Rough figures, taken from calculations and perturbed at random

[approximate HSE06 hybrid DFT] wurtzite ZnO (P63mc), Cl on O's site next to S on O's site: pairing energy (Cl(O)^+ + S(O)^0 -> (Cl(O)–S(O))^+, positive if bound) = -0.04 eV